## Ga2PtGeS4 (space group P1), H in an interstitial position
an ML model of the study of a defect (r2SCAN, against HSE06's band edges) results
remark: further charges may be stable
formation energy of the defect with the Fermi level at mid-gap, under growth conditions that favour it: 1.24 eV

## GaCd2CuTe4 (space group I-4), Li at the Cd position
an ML model of the study of a defect (r2SCAN, against HSE06's band edges) results
remark: further charges may be stable
formation energy of the defect with the Fermi level at mid-gap, under growth conditions that favour it: 0.03 eV

## TlLiSi2O6 (space group C2/c), Si vacancy defect, in the growth that favours it most
ML-r2SCAN with HSE06 band edges results
remark: further charges may be stable
formation energy ΔE_f with the Fermi level at the center of the bandgap: 5.97 eV

## MoAl6Cd4O16 (space group I-43m), Tb at the Cd position, in the growth that favours it most
ML-r2SCAN with HSE06 band edges results
remark: further charges may be stable
formation energy ΔE_f with the Fermi level at the center of the bandgap: 0.03 eV

## CdAg2SiS4 (space group Pmn21), Se at the S position, in the growth that favours it most
ML-r2SCAN with HSE06 band edges results
remark: further charges may be stable
formation energy ΔE_f with the Fermi level at the center of the bandgap: 0.06 eV

## Al3CuO5 (space group P63/mmc), N at the O position, in the growth that favours it most
ML-r2SCAN with HSE06 band edges results
remark: further charges may be stable
formation energy ΔE_f with the Fermi level at the center of the bandgap: 2.86 eV

## Mg3GeTe (space group Pm-3m), P at the Ge position, in the growth that favours it most
ML-r2SCAN with HSE06 band edges results
remark: further charges may be stable
formation energy ΔE_f with the Fermi level at the center of the bandgap: 0.25 eV

## CdCa3Te4O16 (space group P2), interstitial Te, in the growth that favours it most
ML-r2SCAN with HSE06 band edges results
remark: further charges may be stable
formation energy ΔE_f with the Fermi level at the center of the bandgap: 2.52 eV

## KSi2P3 (space group C2/c), Zn at the Si position
an ML model of the study of a defect (r2SCAN, against HSE06's band edges) results
remark: further charges may be stable
formation energy of the defect with the Fermi level at mid-gap, under growth conditions that favour it: 1.31 eV

## rock-salt BN, C at the N position, in the growth that favours it most
ML-r2SCAN with HSE06 band edges results
remark: further charges may be stable
formation energy ΔE_f with the Fermi level at the center of the bandgap: 0.58 eV

## La2Ba3Sb4 (space group C2221), Sb on the La site, in the growth that favours it most
ML-r2SCAN+rVV10 with HSE06 band edges results
remark: further charges may be stable
formation energy ΔE_f with the Fermi level at the center of the bandgap: 1.66 eV

## DyFrS2 (space group Pca21), S vacancy defect, in the growth that favours it most
ML-r2SCAN+rVV10 with HSE06 band edges results
remark: further charges may be stable
formation energy ΔE_f with the Fermi level at the center of the bandgap: -0.37 eV

## Be3MgSe4 (space group P-4m2), As at the Se position
an ML model of the study of a defect (r2SCAN, against HSE06's band edges) results
remark: further charges may be stable
formation energy of the defect with the Fermi level at mid-gap, under growth conditions that favour it: 0.65 eV

## SrZnOS (space group P63mc), Br on S's site
an ML model of the study of a defect (r2SCAN, against HSE06's band edges, with one trapped carrier's self-interaction removed) results
remark: further charges may be stable
formation energy of the defect with the Fermi level at mid-gap, under growth conditions that favour it: 0.17 eV

## HfO2 (space group Pca21), N in an interstitial position, in the growth that favours it most
ML-r2SCAN with HSE06 band edges results
remark: further charges may be stable
formation energy ΔE_f with the Fermi level at the center of the bandgap: 5.35 eV

## Th3K4Cs2Te6O3 (space group C2/m), H in an interstitial position, in the growth that favours it most
ML-r2SCAN+rVV10 with HSE06 band edges results
remark: further charges may be stable
formation energy ΔE_f with the Fermi level at the center of the bandgap: 1.04 eV